# Learned estimates of DFT results for possibly hypothetical materials (not simulated directly)

[ML-r2SCAN with HSE06 band edges] Ni2In3 on top of BP(110) (remark: this method failed a lab check): electron barrier = 1.3 eV
[ML-r2SCAN with HSE06 band edges] HfMo2 on F-terminated diamond(111) (remark: this method failed a lab check): electron barrier = 0.7 eV
[ML-r2SCAN with HSE06 band edges] WB2 on top of ZnO(0001) (remark: this method failed a lab check): electron barrier = -0.4 eV
[ML-r2SCAN with HSE06 band edges] ReSi on 6H-SiC(000-1) (remark: this method failed a lab check): electron barrier = 1.3 eV
[ML-r2SCAN with HSE06 band edges] Sm on top of SiGe(001) (remark: this method failed a lab check; 4f levels left out): electron barrier = 0.3 eV
[ML-r2SCAN with HSE06 band edges] Yb3Ge5 on AlN(10-10) (remark: this method failed a lab check): electron barrier = 2.5 eV
[ML-r2SCAN with HSE06 band edges] Rh2Sn on top of Ge(111) (remark: this method failed a lab check): electron barrier = 0.7 eV
[ML-r2SCAN with HSE06 band edges] Nb3Au on In2AsP(110) (remark: this method failed a lab check): electron barrier = -0.1 eV
[ML-r2SCAN with HSE06 band edges] RuSb on AlGaN2(000-1) (remark: this method failed a lab check): electron barrier = 2.6 eV
[ML-r2SCAN with HSE06 band edges] Ru2B3 on top of BeTe(001) (remark: this method failed a lab check): electron barrier = 1.8 eV
[ML-r2SCAN with HSE06 band edges] Pt3Zn on top of Si(001), with As segregated at the interface (remark: this method failed a lab check): electron barrier = 0.5 eV
[ML-r2SCAN with HSE06 band edges] PtSn2 on top of O-terminated diamond(110) (remark: this method failed a lab check): electron barrier = 3.7 eV
[ML-r2SCAN with HSE06 band edges] HfGe2 on 6H-SiC(0001) (remark: this method failed a lab check): electron barrier = 0.8 eV
[ML-r2SCAN with HSE06 band edges] YH2 on top of Si(001) (remark: this method failed a lab check): electron barrier = 0.1 eV
[ML-r2SCAN with HSE06 band edges] Sc3Si5 on top of ZnO(10-10) (remark: this method failed a lab check): electron barrier = -0.4 eV
[ML-r2SCAN with HSE06 band edges] ScAg on top of O-terminated diamond(001) (remark: this method failed a lab check): electron barrier = 3.5 eV
[ML-r2SCAN with HSE06 band edges] Ho on top of AlN(0001) (remark: this method failed a lab check; 4f levels left out): electron barrier = 2.1 eV
[ML-r2SCAN with HSE06 band edges] Sc2Pt on ZnO(10-10) (remark: this method failed a lab check): electron barrier = -0.2 eV
[ML-r2SCAN with HSE06 band edges] V3B2 on top of diamond(001) (remark: this method failed a lab check): electron barrier = 3.9 eV
[ML-r2SCAN with HSE06 band edges] Re3B on top of GaN(10-10) (remark: this method failed a lab check): electron barrier = 0.9 eV
[ML-r2SCAN with HSE06 band edges] VPd3 on β-Ga2O3(-201) (remark: this method failed a lab check): electron barrier = 0.3 eV
[ML-r2SCAN with HSE06 band edges] CoSn2 on CdSe(0001) (remark: this method failed a lab check): electron barrier = -0.1 eV
[ML-r2SCAN with HSE06 band edges] TaC on AlAs(110) (remark: this method failed a lab check): electron barrier = 0.6 eV
[ML-r2SCAN with HSE06 band edges] NiAs2 on GaN(000-1) (remark: this method failed a lab check): electron barrier = 1.4 eV